Estimated by a model fitted to DFT

When B on the C sublattice immediately neighbouring the Mo_Si substitutional defect in 4H-SiC is calculated with ML-HSE06, the binding energy (positive if they attract) (B_C(-1) + Mo_Si(+2) → B_C–Mo_Si(+1)) is 1.85 eV.

When Hf migration by the interstitial mechanism in BeO (space group P63mc) (wurtzite, charge +2) is calculated with ML-predicted r2SCAN, the energy barrier for diffusion (excluding formation) is 1.62 eV.